Estimated by a model fitted to DFT

Within ML-predicted HSE06, Sn occupying one Si site and Mn on the C sublattice on neighbouring sites in 4H-SiC in P63mc (remark: shallow levels aren't counted) is found to have an energy of the +2/+1 transition below the conduction band bottom of 2.58 eV. Within ML-HSE06, the La_Hf-Sc_Si complex in HfSiO4 in I41/amd (remark: shallow levels aren't counted) is found to have an energy of the +1/0 transition below the conduction band bottom of 6.8 eV. Barium in place of one boron atom paired with substitutional tin on the boron sublattice in cubic BN was studied in ML-predicted HSE06 (remark: shallow levels aren't counted), where its ε(+2/+1) measured down from the conduction band edge equals 4.87 eV. Within ML-predicted HSE06, the P_O substitutional defect next to K at an interstitial site in InGaZnO4 in P2/m (an ordered alloy) (remark: shallow levels aren't counted) is found to have a ε(+6/+4) measured down from the conduction band edge of 2.16 eV. Within ML-predicted HSE06, Cu occupying one La site next to one Ga atom in place of a host O atom in rhombohedral LaAlO3 in R-3c (remark: shallow levels aren't counted) is found to have a distance of the +5/+4 level below the conduction band of 4.67 eV. Within ML-HSE06, Nb on the Hf sublattice with F at an interstitial site as its nearest neighbour in monoclinic HfO2 (remark: shallow levels aren't counted) is found to have a -1/-2 level below the conduction band minimum of 1.01 eV. A nearest-neighbor pair of a Cu atom at an interstitial site and interstitial Co in diamond cubic Si was studied in ML-HSE06 (remark: shallow levels aren't counted), where its transition level below conduction band (+2/+1) equals 0.59 eV. P on the Zn sublattice directly beside substitutional Si on the Zn site in wurtzite ZnO was studied in surrogate HSE06 (remark: shallow levels aren't counted), where its ε(+5/+3) measured down from the conduction band edge equals 1.43 eV.